Neural-network predictions for possibly hypothetical materials (not first-principles results):

amorphous W46La12Sb20Se22 (at.%) was studied in ML-r2SCAN+rVV10 (remark: a learned potential made the glass), where its formation energy equals -0.19 eV/atom. amorphous Si0.49Sc0.32B0.19O1.59N0.1 was studied in ML-r2SCAN+rVV10 (remark: a learned potential made the glass), where its formation energy equals -3.00 eV/atom. Within ML-r2SCAN+rVV10, amorphous Ta55Sb41S4 (at.%) (remark: a learned potential made the glass) is found to have a formation energy of 0.00 eV/atom. amorphous Zr49Ni30Cu21 was studied in ML-r2SCAN (remark: a learned potential made the glass), where its formation energy equals -0.19 eV/atom.